compound; functional; remark; electron Schottky barrier [eV]
single-layer α-In₂Se₃ (tetrahedral In down)/Sc(101̄0) interface; ML-r2SCAN+rVV10 with HSE06 band edges; this method failed a lab check; 0.40
single-layer α-In₂Se₃ (tetrahedral In down)/W(100) interface; ML-r2SCAN+rVV10 with HSE06 band edges; this method failed a lab check; 0.40
single-layer ZrNCl/AuIn₂(111) interface; ML-r2SCAN+rVV10 with HSE06 band edges; this method failed a lab check; 0.16
single-layer BiOI/AuAl₂(111) interface; ML-r2SCAN+rVV10 with HSE06 band edges; this method failed a lab check; -0.55
monolayer GaSe on Ta2Se; ML-r2SCAN+rVV10 with HSE06 band edges; this method failed a lab check; 0.50
single-layer HfSe₂/TiN(100) interface; ML-r2SCAN+rVV10 with HSE06 band edges; this method failed a lab check; 0.14
single-layer MoSSe (S side down)/VS₂ interface; ML-r2SCAN+rVV10 with HSE06 band edges; this method failed a lab check; 1.11
single-layer SnS/CoSi₂(111) interface; ML-r2SCAN+rVV10 with HSE06 band edges; this method failed a lab check; 1.32
single-layer WSSe (S side down)/NiSi₂(111) interface; ML-r2SCAN+rVV10 with HSE06 band edges; this method failed a lab check; 0.54
single-layer InSe/Ti₂CCl₂ interface; ML-r2SCAN+rVV10 with HSE06 band edges; this method failed a lab check; 0.70
single-layer MoSSe (S side down)/RhTe₂ interface; ML-r2SCAN+rVV10 with HSE06 band edges; this method failed a lab check; 0.59
single-layer Bi₂Se₃/VTe₂ interface; ML-r2SCAN+rVV10 with HSE06 band edges; this method failed a lab check; -0.43
single-layer MoSe₂/PdBi₂ interface; ML-r2SCAN+rVV10 with HSE06 band edges; this method failed a lab check; 0.39
monolayer PbI2 on Td-WTe2; ML-r2SCAN+rVV10 with HSE06 band edges; this method failed a lab check; 0.41
single-layer ZrSe₂/TiSe₂ interface; ML-r2SCAN+rVV10 with HSE06 band edges; this method failed a lab check; 0.54
single-layer antimonene/Os(0001) interface; ML-r2SCAN+rVV10 with HSE06 band edges; this method failed a lab check; 0.92
single-layer HfS₂/Ag(100) interface; ML-r2SCAN+rVV10 with HSE06 band edges; this method failed a lab check; 0.25
single-layer Bi₂Se₃/CuZn(110) interface; ML-r2SCAN+rVV10 with HSE06 band edges; this method failed a lab check; -0.81
single-layer ZrSe₂/Hf(0001) interface; ML-r2SCAN+rVV10 with HSE06 band edges; this method failed a lab check; 0.36
monolayer phosphorene on graphite; ML-r2SCAN+rVV10 with HSE06 band edges; this method failed a lab check; 0.74
single-layer ZrNCl/Cd(0001) interface; ML-r2SCAN+rVV10 with HSE06 band edges; this method failed a lab check; 0.12
single-layer BiOCl/VSe₂ interface; ML-r2SCAN+rVV10 with HSE06 band edges; this method failed a lab check; 0.55
single-layer SnSe/PdBi₂ interface; ML-r2SCAN+rVV10 with HSE06 band edges; this method failed a lab check; 0.60
monolayer GaTe on PdTe2; ML-r2SCAN+rVV10 with HSE06 band edges; this method failed a lab check; 1.03
monolayer α-In2Se3 (tetrahedral In down) on 1T-TaSe2; ML-r2SCAN+rVV10 with HSE06 band edges; this method failed a lab check; 0.92
monolayer ZrNCl on TaN(100); ML-r2SCAN+rVV10 with HSE06 band edges; this method failed a lab check; -0.20
single-layer PbI₂/RuO₂(110) interface; ML-r2SCAN+rVV10 with HSE06 band edges; this method failed a lab check; 1.17
single-layer PtS₂/Ni(100) interface; ML-r2SCAN+rVV10 with HSE06 band edges; this method failed a lab check; 1.25
single-layer MoSSe (S side down)/NbSe₂ interface; ML-r2SCAN+rVV10 with HSE06 band edges; this method failed a lab check; 1.18
single-layer Sb₂Te₃/Pt₃Sn(111) interface; ML-r2SCAN+rVV10 with HSE06 band edges; this method failed a lab check; -0.02
single-layer GaS/Re(101̄0) interface; ML-r2SCAN+rVV10 with HSE06 band edges; this method failed a lab check; 0.89
single-layer TiS₃/Al(111) interface; ML-r2SCAN+rVV10 with HSE06 band edges; this method failed a lab check; 0.16